Approximate values from a learned model for known or invented materials (not first-principles results).

[ML-HSE06] monoclinic Na3BiO4 (sodium bismuth oxide) (P2/c): clamped-ion dielectric permittivity ε(∞) = 3.42
[ML-r²SCAN with HSE06's shift] Al0.41B0.26Si0.2Zr0.13O0.99N0.45 glass (remark: a learned potential made the glass; this method failed a lab check): estimated Tauc-plot optical bandgap = 4.27 eV